# ML estimates for real and hypothetical materials (not simulated directly)

Within ML-r²SCAN+rVV10, CS4N (space group P3_121, no. 152) is found to have a mean electron effective mass of 2.36 m_e.